Predictions of a model fitted to DFT for possibly hypothetical materials.

* NbMnTe2 bilayer: ML-r2SCAN+rVV10 (remark: this method failed a lab check) work of adhesion 0.358 J m⁻²